ML-r2SCAN+rVV10 gives the K(110)/OsB2(210) interface (remark: this method failed a lab check) a work of separation (WoS) of 1.52 J/m2.
ML-r2SCAN+rVV10 predicts that the Ir(001)/Nb2O5(111) interface (remark: this method failed a lab check) has a work of separation (WoS) of 1.40 J/m2.
ML-r2SCAN+rVV10 gives the Cd(0001)/Zr-terminated Zr2SnC(0001) interface (remark: this method failed a lab check) a work of separation (WoS) of 2.85 J/m2.
ML-r2SCAN+rVV10 predicts that the Sb(0001)/TiAl-terminated Ti3AlC(111) interface (remark: this method failed a lab check) has a work of separation (WoS) of 1.79 J/m2.
ML-r2SCAN+rVV10 predicts that Ag(111) on Ta2B(101) (CuAl2 structure) (remark: this method failed a lab check) has a work of separation (WoS) of 2.86 J/m2.
ML-r2SCAN+rVV10 gives the Ag(001)/Al2SiO5(001) interface (remark: this method failed a lab check) a work of separation (WoS) of 0.72 J/m2.
ML-r2SCAN+rVV10 predicts that the K(110)/corundum-type Al2O3(0001) interface (remark: this method failed a lab check) has a work of separation (WoS) of 0.93 J/m2.
ML-r2SCAN+rVV10 gives the Sb(0001)/YTaO4(−111) interface (remark: this method failed a lab check) a work of separation (WoS) of 0.33 J/m2.
ML-r2SCAN+rVV10 predicts that the CoAl(110)/MgF2(101) interface (remark: this method failed a lab check) has a work of separation (WoS) of 0.52 J/m2.
ML-r2SCAN+rVV10 predicts that the CuAu(101)/NiSi(111) interface (remark: this method failed a lab check) has a work of separation (WoS) of 2.65 J/m2.
ML-r2SCAN+rVV10 predicts that the Al(111)/Sr-terminated SrHfO3(101) interface (remark: this method failed a lab check) has a work of separation (WoS) of 1.09 J/m2.
ML-r2SCAN+rVV10 gives the Zr(0001)/Mo-terminated MoC(0001) interface (remark: this method failed a lab check) a work of separation (WoS) of 4.39 J/m2.
ML-r2SCAN+rVV10 predicts that Au(111) on Al-ended Ti2AlN(0001) (211 MAX structure) (remark: this method failed a lab check) has a work of separation (WoS) of 3.09 J/m2.
ML-r2SCAN+rVV10 gives Ca(111) on LiAlO2(100) (γ-LiAlO2 structure) (remark: this method failed a lab check) a work of separation (WoS) of 0.56 J/m2.
ML-r2SCAN+rVV10 gives the Ce(001)/brookite-type TiO2(110) interface (remark: this method failed a lab check) a work of separation (WoS) of 2.43 J/m2.
ML-r2SCAN+rVV10 gives the NiAl(110)/anatase-type TiO2(001) interface (remark: this method failed a lab check) a work of separation (WoS) of 1.16 J/m2.
ML-r2SCAN+rVV10 predicts that the Li(110)/ZnAl2O4(001) interface (remark: this method failed a lab check) has a work of separation (WoS) of 1.35 J/m2.
ML-r2SCAN+rVV10 gives the Rh(111)/MgB2(10−11) interface (remark: this method failed a lab check) a work of separation (WoS) of 4.08 J/m2.
ML-r2SCAN+rVV10 predicts that the CuPd(110)/Sn-terminated SrSnO3(010) interface (remark: this method failed a lab check) has a work of separation (WoS) of 1.74 J/m2.
ML-r2SCAN+rVV10 gives the Au(111)/PtSi(210) interface (remark: this method failed a lab check) a work of separation (WoS) of 2.25 J/m2.
ML-r2SCAN+rVV10 predicts that the Ag(001)/NaTaO3(120) interface (remark: this method failed a lab check) has a work of separation (WoS) of 0.49 J/m2.
ML-r2SCAN+rVV10 gives the Pt3Sn(111)/WC-terminated W2C(110) interface (remark: this method failed a lab check) a work of separation (WoS) of 3.76 J/m2.
ML-r2SCAN+rVV10 predicts that Au(111) on B-ended HfB2(0001) (aluminium diboride structure) (remark: this method failed a lab check) has a work of separation (WoS) of 2.84 J/m2.
ML-r2SCAN+rVV10 gives the Sb(0001)/LiYF4(101) interface (remark: this method failed a lab check) a work of separation (WoS) of 0.19 J/m2.